A fitted model's guesses for known or invented materials.

ML-r2SCAN gives LaN2Th [P4/mmm, #123] an elastic tensor component C11 of 265 GPa.

ML-r2SCAN gives Al8Ca3La [P4/m, #83] an elastic tensor component C11 of 121 GPa.

ML-r2SCAN gives La5Ru3Zn2 [I213, #199] an elastic tensor component C11 of 95 GPa.

ML-r²SCAN+rVV10 predicts that La2Se16Y5 [P3m1, #156] has an elastic tensor component C11 of 104 GPa.